Approximate values from a learned model for possibly hypothetical materials.

With ML-r2SCAN+rVV10 with HSE06 band edges, we obtain for the Cu₂ZnSiTe₄(001) (I4̄2m)/MoS₂(0001) (P6₃/mmc) interface a valence-band edge of Cu₂ZnSiTe₄ above that of MoS₂ of 0.97 eV.